Estimates, from a fitted model

For each compound: ML-estimated bandgap [electron volts]; ML-estimated volume per atom [Å^3]
Er3NaP2S10 2.8, 21.7
monoclinic AgTe4Au0.8Li0.2 (P2/c) 0.27, 28.0
Nb2CsTaS10 1.3, 24.2
Ba3NP 1.1, 29.9
HMo2O8Rb3 4.5, 17.95
CoK3O8V2 1.9, 15.23
Cu3PSe3 1.7, 19.58
Eu4O24Pb6Sb3Sc3 2.6, 14.00